Surrogate-model predictions

YB2 (10−11) (aluminium diboride structure) with a Cu (111) overlayer by estimated r²SCAN+rVV10 (remark: this method has passed no lab check, and failed one on pairs that react) -> work of separation 2.78 J/m²
Ti2N (111) (anti-rutile structure) with a TiN (001) overlayer by estimated r²SCAN+rVV10 (remark: this method has passed no lab check, and failed one on pairs that react) -> work of separation 2.48 J/m²